Approximate values from a learned model for known or invented materials (not simulated directly)

When rhombohedral TaCoMg2O6 (space group R3) is calculated with ML-r2SCAN+U and HSE06, the largest longitudinal e is 1.07 C/m².
When triclinic Ga2BeTeSe3 (space group P1) is calculated with ML-r2SCAN+rVV10 shifted to the HSE06 gap, the direct absorption at 589 nm is 0.0 per μm.
We ran ML-r2SCAN+U on As2ZrNbO8 (space group Cmmm) and found that its reflectance (dip in reflectance) is 12.9 %.
When triclinic Sn2Te3 (space group P-1) is calculated with ML-r2SCAN+rVV10, the elastic constant (C11) is 36 GPa.
When tetragonal CuNi2Nb (space group P4/mmm) is calculated with ML-DFT (r2SCAN), the interband ε2 (1 eV) is 43.4.
When monoclinic ordered Hf0.25Ti0.75Si (space group Pm) is calculated with ML-DFT (r2SCAN), the hydrostatic bulk modulus is 154 GPa.
When orthorhombic Pb3Sr (space group Cmcm) is calculated with ML-DFT (r2SCAN), the cohesive energy with spin-orbit coupling is 2.40 eV/atom.
We ran ML-DFT (r2SCAN) on a monoclinic BYO3(21-1) slab (space group C2) (from the bulk band edges) and found that its electron affinity is 1.32 eV.
We ran ML-r2SCAN+rVV10 shifted to the HSE06 gap on triclinic C13H17NOS (space group P-1) and found that its direct absorption at 589 nm is 0.0 per μm.
When orthorhombic Sr4P2HF (space group Cmce) is calculated with ML-r2SCAN+rVV10, the vibrational free energy (50 K) is 40.5 meV/atom.
When TbSc3Ti3Mn2Al3 (space group I-4m2) is calculated with ML-DFT (r2SCAN), the interband ε2 (5 eV) is 6.98.
We ran ML-DFT (r2SCAN) on hexagonal InCuSr (space group P-6m2) and found that its mean interband ε2 from 800 to 2500 nm is 20.3.